Estimates, from a fitted model

ML-estimated average atomic volume [Å^3]
CaFeB = 17.04
LiBH$_{8}$N = 8.82
VAsH$_{5}$NO$_{6}$ = 10.06
HoSn3Pt2 = 21.6
Gd$_{2}$I$_{3}$N = 32.0
monoclinic FeH$_{6}$F$_{6}$S$_{2}$N$_{2}$Cl$_{2}$ [C2/c, #15] = 13.05
Cs2RbAsO4 = 21.8
Er$_{4}$Ni$_{13}$Rh$_{4}$ = 14.00